cubic Ti2NiIr (space group Fm-3m)
functional: ML-r2SCAN meta-GGA
lowest principal unscreened plasma frequency: 3.78 eV

monoclinic Bi8Pd2Zn (space group Cm)
functional: ML-r2SCAN meta-GGA
lowest principal unscreened plasma frequency: 3.28 eV